Properties predicted by machine learning (not calculations)

monoclinic SrLa2Ni4Ga2 [C2/m] | ML-r²SCAN | reflectivity (633 nm) 54 %
monoclinic Ac3(BO3)S3 [C2/m] | ML-r²SCAN | P-wave velocity VP 4.5 km/s
Mg2ScV3O11 [P-1] | ML-r²SCAN+U | predicted V(dE_g/dV) -0.5 eV
Ga2(CN2)3 [R-3c] | ML-r²SCAN shifted to the HSE06 gap | long-wavelength Δn 0.7
Th2Ni13 [P-1] | ML-r²SCAN | magnetic moment per atom 0.33 μB/atom
tetragonal Sc15Zn3Ga2Pt3 [I4mm] | ML-r²SCAN | root mean square (RMS) electron velocity on the Fermi surface 1.6 ×10⁵ m/s
tetragonal U3FeCu2 [P4/mmm] | ML-r²SCAN | average acoustic velocity 1.9 km/s
monoclinic MgGe(BO3)2 [C2/m] | ML-r²SCAN | frequency of the strongest IR mode 1227 cm⁻¹
orthorhombic Ca6Y3ScGePt [Cmcm] | ML-r²SCAN | crystal density 3.5 g/cc
monoclinic K2WO3Se [C2/m] | ML-r²SCAN shifted to the HSE06 gap | νd 20
Co4P2O9 [P-3c1], at 300 K | ML-r²SCAN+U | lattice thermal conductivity along [001] 6 W/m-K
CaAg (010) [Cmcm]/Ti3SiC2 (0001) [P63/mmc] junction | ML-r²SCAN+rVV10 | work function difference (film minus the substrate) -2.1 eV
monoclinic PbSc2TeO8 [P21/c] | ML-r²SCAN | crystal density 6.2 g/cc
triclinic SrLaO(OH)S [P-1] | ML-optB86b-vdW | mean atomic volume 18 Å³ per atom
orthorhombic BaAg2Ga [Pnma] | ML-r²SCAN | bare intraband plasma frequency ħω_p 2.3 eV
YMn6Ag6 [P6/mmm], neutral Ag vacancy, Ag-rich | ML-r²SCAN | change in net magnetisation 0.2 μ_B
Ti2N (210) [P42/mnm]/Rb2PtCl6 (100) [Fm-3m] junction | ML-r²SCAN+rVV10 | shortest film–substrate distance 2.4 angstrom
triclinic P2C12Cl5F5 [P-1] | ML-r²SCAN+rVV10 | hole density-of-states effective mass 7 m₀
VGaCu4Bi12Pd4 [Cm] | ML-OFR2 | max. atomic moment 2.0 μ_B
rhombohedral K3Sc3TiS8 [R-3m] | ML-r²SCAN with spin–orbit coupling | magnitude of the valence-band spin splitting 0.0 meV
ScIr3Si2 [Imma] | ML-r²SCAN | electronic density of states N(EF) with SO coupling 0.24 per eV per atom
La5Ca6Ba [C2/m] | ML-r²SCAN | magnetic moment per atom 0.00 μB/atom
TiSn2Pb3Se9 [P1] | ML-r²SCAN+rVV10 shifted to the HSE06 gap | direct absorption onset at α = 10 μm⁻¹ 2.0 eV
La2NiZn7 [P-4m2] | ML-r²SCAN | crystal density 7.0 g/cc